# Machine-learning estimates for materials that may not exist

| crystal | space group | functional | remark | highest zone-center phonon frequency [cm⁻¹] |
|---|---|---|---|---|
| BiCrBaO₆ | P4₂nm | ML-r2SCAN+U | without LO-TO splitting | 710 |
| Al2InBN4 | Ama2 | ML-r2SCAN | without LO-TO splitting | 941 |